Learned estimates of DFT results for real and hypothetical materials

## Si(110) with a NbPd3 overlayer
ML-r2SCAN with HSE06 band edges results
remark: this method failed a lab check
φBn: 0.58 eV

## Cs2Mg3H8(021) surface (space group C2/m, no. 12)
ML-r²SCAN results
E_vac − E_VBM: 4.51 eV

## amorphous Si6Ge6Se63S25
ML-HSE06 results
remark: a learned potential made the glass
estimated bandgap energy with band tails omitted: 2.55 eV

## Mo3S (space group Pm-3n, no. 223), molybdenum–sulfur anti-site defect pair, charge: 0
ML-r²SCAN results
energy cost of swapping two nearby atoms: 2.28 eV

## Ca2Rh3Ir (space group P63/mmc, no. 194)
ML-r²SCAN results
estimated band gap Eg: 0.00 eV

## HfPtMg2 (space group Cmcm), (010) surface
ML-RPBE results
nitrogen adsorption energy calculated with the RPBE functional: -0.88 eV

## amorphous SiO2/HfO2 with an oxide layer of 50% Ac and 50% Sn
ML-r²SCAN results
remark: a learned potential made the glass; this method failed a lab check; the HfO2 is largely crystalline
ΔVth: -0.401 V

## NaTlSe2 (space group I-42d, no. 122)
ML-r2SCAN+rVV10 results
mh*: 0.94 m_e

## RbY2InSe4 (space group P-31m, no. 162)
ML-r2SCAN+rVV10 results
remark: without LO-TO splitting
maximum zone-center phonon frequency (no LO-TO splitting): 205 cm-1

## Mg3SiPN5 (space group P212121, no. 19), H in an interstitial position
ML-r2SCAN with HSE06 band edges results
remark: further charges may be stable
(0/1-) level relative to the valence band maximum: 3.22 eV

## Cs2RhWI4Cl4 (space group Cmce, no. 64)
ML-r2SCAN+U+rVV10 results
mh*: 2.83 m_e

## amorphous Al49Sb30Ti21 oxynitride with 7% N
ML-r²SCAN results
remark: a learned potential made the glass
formation energy: -2.57 eV/atom

## Li2CdSnS4 (space group Pmn21, no. 31)
ML-r²SCAN results
formation energy: -1.01 eV/atom

## I41/a SrMoO4(112) on F-43m BeS(100), fit 2
ML-r2SCAN+rVV10 with HSE06 band edges results
valence band offset (SrMoO4 relative to BeS): -3.05 eV

## GaN(0001) with a ZrRu2 overlayer
ML-r²SCAN results
energy per unit interface area: 0.52 J m⁻²

## Ni15In16(110) surface (space group Fm-3m, no. 225)
ML-RPBE results
hydrogen adsorption energy calculated with the RPBE functional: -0.39 eV